Within ML-r²SCAN+D3, a-Se42O27Ge26Ga5 (remark: a learned potential made the glass) is found to have a formation energy of -0.69 eV/atom.
Within an ML model of the study of adsorption in HSE06+D4 (starting from r²SCAN's structures), the Zr4CuGa3 (100) surface [Pmm2] is found to have a hydrogen adsorption energy E_ads at the HSE06-D4 level of -1.05 eV.